La4Ni3Ge8 (Pmm2) / ML-r²SCAN / formation energy -0.77 eV/atom